Calculated results with some random noise added

- 4H-SiC, pair made of Si-site vanadium and C-site F: approximate HSE06 (0/2+) CTL below the CBM 1.29 eV
- wurtzite GaN, Ca_Ga-C_N pair: approximate HSE06 (remark: C_N–Ca_Ga(+4) may not be converged; the host may rearrange around C_N(+3)) binding energy (C_N³⁺ + Ca_Ga⁺ ⇌ (C_N-Ca_Ga)⁴⁺, positive if bound) 3.64 eV
- HfO₂ [Pca2₁], Va_O-Y_Hf pair: approximate HSE06 (0/+) CTL above the VBM 4.1 eV
- BN [F4̄3m], Va_B-Mg_B pair: approximate HSE06 (remark: Mg_B–v_B(+1) can rearrange into a lower defect; the host may rearrange around Mg_B–v_B(+1); Mg_B–v_B(0) can rearrange into a lower defect; Mg_B–v_B can rearrange into a lower defect) (0/+) CTL above the VBM -0.15 eV
- α-quartz GeO₂ [P3₁21], Va_O-N_O pair: approximate HSE06 (remark: N_O–v_O(+2) has rearranged away from the named sites; a lower state of N_O–v_O(+2) may be missing; N_O–v_O(+1) has rearranged away from the named sites) (+/2+) CTL below the CBM 4.35 eV
- sinoite (Si₂N₂O), N_O-B_Si pair: approximate HSE06 binding energy (B_Si⁺ + N_O⁺ ⇌ (B_Si-N_O)²⁺, positive if bound) 1.82 eV
- w-AlN, C_N-B_Al pair: approximate HSE06 binding energy (B_Al⁺ + C_N⁺ ⇌ (B_Al-C_N)²⁺, positive if bound) 1.29 eV
- cuprite Cu₂O, interstitial Sn (Snᵢ) diffusion, 2+ charge state: approximate HSE06 migration barrier for 3D percolation 0.17 eV
- zincblende GaP [F4̄3m], Hᵢ-Hᵢ pair: approximate HSE06 (remark: at or just beyond a band edge in HSE06) (0/2+) CTL above the VBM 0.23 eV
- MgO [Fm3̄m], Va_Mg-F_O pair: approximate HSE06 binding energy (F_O⁺ + Va_Mg⁻ ⇌ (F_O-Va_Mg)⁰, positive if bound) 1.2 eV
- wurtzite ZnO, Hᵢ-Ga_Zn pair: approximate HSE06 (remark: at or just beyond a band edge in HSE06) (0/2+) CTL above the VBM 2.9 eV
- β-Si₃N₄, Hᵢ-Va_Si pair: approximate HSE06 (remark: the host may rearrange around v_Si–H_i(+1); the host may rearrange around v_Si–H_i(0)) (0/+) CTL above the VBM -0.16 eV
- zincblende GaAs, Si_As-Cu_Ga pair: approximate HSE06 (remark: Cu_Ga–Si_As can rearrange into a lower defect) binding energy (neutral pair from neutral constituents, positive if bound) 0.44 eV
- alpha-Al₂O₃ [R3̄c], F_O-Ca_Al pair: approximate HSE06 binding energy (Ca_Al⁻ + F_O⁻ ⇌ (Ca_Al-F_O)²⁻, positive if bound) 0.3 eV
- C [Fd-3m], Be on C's site next to Sn on C's site: approximate HSE06 donor ionization energy (0/+) 5.2 eV
- 2H-MoS2 [P63/mmc], Ti on Mo's site next to a vacancy of S: approximate HSE06 acceptor ionization energy (-/0) 0.92 eV